Properties predicted by machine learning for known or invented materials (not first-principles results):

- CaAs14Pd21Ru7 [P-3m1, No. 164]: ML-PBEsol E-modulus 131 GPa
- In2Cu3SiSnSb3 [P-6m2, No. 187]: ML-r²SCAN+rVV10 E-modulus 63 GPa
- Fe5CrSnN2 [Pm, No. 6]: ML-r2SCAN E-modulus 167 GPa
- Cd5Bi2 [P21/c, No. 14]: ML-r2SCAN E-modulus 32.1 GPa